Estimates for ideal, clean interfaces

Compound  Functional  Work of separation per unit area [J/m^2]
YNi$_{2}$(111) [Fd$\bar{3}$m] covered by chromium dioxide (101) [P4$_{2}$/mnm]  surrogate r²SCAN+rVV10  4.27
Hf$_{2}$Te(001) [C2/m] covered by copper(110) [Fm$\bar{3}$m]  surrogate r²SCAN+rVV10  1.85
titanium digermanide (111) [Fddd] covered by NbRu(111) [P4/mmm]  surrogate r²SCAN+rVV10  4.03
Imm2 Cu2GeTe3(121) on Fm-3m Al(100)  surrogate r²SCAN+rVV10  1.12